Estimates, from a fitted model

For each compound: ML-estimated forbidden gap [electronvolts]; ML-estimated thermal conductivity [W/(m K)]; ML-estimated Debye temperature Θ_D [K]
Ba$_{2}$As$_{1.07}$Sb$_{0.93}$S$_{5}$ | 1.9 0.71 220
Cs2Al2O(SbO4)2 | 4.3 2.27 350
Rb$_{0.15}$K$_{0.85}$H$_{3}$C$_{2}$S$_{3}$ | 3.7 1.37 220
La$_{10}$Pb$_{6}$S$_{21}$ | 1.8 0.98 250
H6Ni0.96Co0.04C4S6 | 2.3 2.91 250
GeO$_{1.92}$S$_{0.08}$ (P3$_{2}$21) | 5.1 7.7 350
Cs$_{2}$TiCu$_{2}$S$_{4}$ (P4$_{2}$/mcm) | 2.3 1.15 240
Eu0.25Ba0.75PrCuS3 | 2.0 0.95 270
Ag$_{4}$MoO$_{5}$ | 2.3 0.82 190
K4Cl2S (I4/mmm) | 3.6 1.63 240
Sb$_{2}$S$_{2.11}$Se$_{0.89}$ | 1.4 1.02 200
Ba$_{0.75}$Sr$_{0.25}$Ga$_{2}$Se$_{4}$ | 2.9 0.93 210
Mg0.6Mn0.4GeN2 | 2.9 10.7 580
Tm(KO)$_{3}$ | 4.0 1.79 300
Cu$_{1.3}$Ag$_{0.7}$ZnSnSe$_{4}$ | 1.0 1.48 220
CsCd$_{4}$Al$_{5}$Te$_{12}$ | 2.2 0.76 160
ReOSe | 1.0 11.8 340
KSn$_{0.8}$Ge$_{0.2}$As | 0.73 1.34 220
CsBr$_{2.2}$PbCl$_{0.8}$ | 2.4 0.301 130
AlSi$_{3}$AgGeO$_{10}$ | 5.1 2.05 480
K$_{2}$Zn$_{5}$B$_{6}$S$_{2}$O$_{21}$ | 5.2 2.11 430
GaBiSeO$_{6}$ | 3.6 3.58 410
Nd$_{2}$FeTe$_{4}$ (C2/m) | 0.33 1.00 190
Fe$_{0.15}$Mg$_{0.85}$Zn$_{3}$Se$_{4}$ (P$\bar{4}$3m) | 2.7 4.37 270
Mg$_{3}$P$_{1.94}$V$_{0.06}$O$_{8}$ | 5.6 4.55 630
LiCe0.1Tb0.9Se2 | 2.2 1.58 240
AsO | 3.3 3.71 220
Nb0.55F0.45Se2 | 1.2 1.69 200
(NH$_{4}$)$_{2}$IrBr$_{6}$ | 2.1 1.24 180
NiS$_{0.95}$Se$_{0.05}$ | 0.30 8.8 390
EuHO$_{2}$ | 3.7 4.81 360
Sb$_{0.15}$Nb$_{0.85}$O$_{2}$ | 2.1 1.76 470